Estimates, from a fitted model

Columns: ML-estimated high-frequency permittivity; ML-estimated Debye characteristic temperature [kelvins]; ML-estimated bulk modulus [gigapascals]; ML-estimated average atomic volume [Å³ per atom]
In2GaB2Sb5 is 14.6 260 67 25.6
Pb3MnNb2O9 is 6.0 330 110 13.66
BaWCl8 is 3.71 160 17 27.4
ScBr3 (scandium tribromide) is 3.78 170 15 30.5
CdB2O4 (cadmium metaborate) is 2.97 550 160 9.79
PCl5 (phosphorus pentachloride) is 3.29 160 7.5 28.0
CoTi0.85Mn0.15O3 is 5.4 560 180 10.26
Co2O3 (cobalt sesquioxide) is 8.2 620 240 8.95
RuAs3 is 19.7 390 130 18.08
Al0.12Ga0.38In0.45Sc0.05Sb (F-43m) is 14.2 230 53 30.8
Dy2WO6 is 4.29 400 160 12.65
Ga0.7B0.3P is 9.3 510 110 17.58
Al0.89In0.11N is 4.36 810 190 10.94
Ca2BaAl2As4 is 8.8 290 49 25.4
Dy2Se3 (dysprosium(III) selenide) is 8.0 230 71 25.4
Hf0.4Zr0.6Cl4 is 3.28 170 12 27.6
RbBaGeCl5 is 3.16 180 18 30.3
Cd0.96Zn0.04Te is 7.2 160 41 33.0
HV2O5 is 4.85 450 53 11.27
TbAlSn2O7 is 3.76 530 200 11.59
GaAs0.48P0.52 is 9.8 390 80 21.4
RbMg4As12 is 8.8 240 33 25.3
Ge3As2 is 20.9 300 50 21.4
TiCuO3 is 4.93 450 90 10.98
Nd5As2O10I is 4.31 310 90 16.58
Sc(AgSe)3 is 9.3 190 58 21.8
AuN3 is 5.4 160 16 15.34
Si0.5Ge0.5N2 is 5.1 950 250 9.24
CrAsSe3 is 12.3 230 36 22.0
SrPrInO4 (I4/mmm) is 4.12 410 130 14.73
PdBr3 is 6.9 140 17 27.7
KC6Cl7 is 3.03 190 11 20.4